KNaMg₂H₂F₄ in Immm, No. 71; ML-r²SCAN+rVV10; bulk modulus: 63 GPa
Mn₅B₆ in Ibam, No. 72, (1 4 1) facet; ML-r²SCAN+rVV10; work function: 4.83 eV